| formula | symmetry | case | functional | ionization energy [eV] |
|---|---|---|---|---|
| BaVSbP4O16 | P21/c | (001) surface, from the bulk band edges | ML-DFT (r2SCAN) | 8.60 |
| Ba3Ga2O5F2 | I4/mmm | (001) surface, from the bulk band edges | ML-hybrid DFT (HSE06) | 3.95 |